Compound	Symmetry	Case	Theory	Remark	Result
Ru	P63/mmc	dilute Y solute	ML-r²SCAN	-	enthalpy of solution from the pure element 1.63 eV
CaAl4Si2O11	Cc	-	ML-r²SCAN	-	bulk modulus B0 154 GPa
CuCr4GeS8(110)	F-43m	-	ML-BEEF-vdW, on RPBE's structures	-	energy of adsorption Ead of chlorine at the BEEF-vdW level -0.76 eV
melt-quenched amorphous titanium boron oxynitride (Ti0.72B0.28O0.854N0.671)	-	-	ML-r²SCAN+rVV10	a learned potential made the glass	density ρ 3.70 g/cm^3
LaLiO2	Immm	-	ML-r²SCAN	-	electronic dielectric constant 4.00
Ni10Si3O16	R-3m	-	ML-r²SCAN+U	-	bulk modulus B0 200 GPa
spinel Er2MgSe4	-	substitutional lithium on the magnesium site	ML-r²SCAN+rVV10 with HSE06 band edges	further charges may be stable; 4f levels left out	acceptor level (0/−1) above Ev 0.18 eV
mercury(II) metavanadate (HgV2O6)	Pbcn	-	ML-r²SCAN	-	conduction-band effective mass 3.3 m0
melt-quenched amorphous CH (atomic ratio C:H = 67:33, density 2.281 g/cm³)	-	-	ML-r²SCAN+rVV10	a learned potential made the glass	elastic modulus (E) 282 GPa
film of KBiS2(11-20) on Ca2Si(100), fit 2	-	-	ML-r²SCAN+rVV10 with HSE06 band edges	-	valence band discontinuity ΔEv (positive if higher in KBiS2) -1.90 eV
BiGeS2	Cmcm	-	ML-r²SCAN	-	rigidity modulus 13.3 GPa
film of Bi2TeO5(100) on Ge(100)	-	-	ML-r²SCAN+rVV10 with HSE06 band edges	-	valence band discontinuity ΔEv (positive if higher in Bi2TeO5) -2.72 eV